Crystal	Functional	Remark	Result
In0.125Ga0.875As0.1875Sb0.8125/InAlP (81.25% In) heterojunction, coherently strained to (001)-oriented InP	ML-HSE06 with spin–orbit coupling	this method failed a lab check	conduction-band edge of In0.8125Al0.1875P above that of In0.125Ga0.875As0.1875Sb0.8125 -0.06 eV
I-42m Cu2HgGeS4(110)/Fm-3m BaF2(110) heterointerface	ML-r2SCAN+rVV10 with HSE06 band edges	-	valence-band edge of Cu2HgGeS4 above that of BaF2 3.92 eV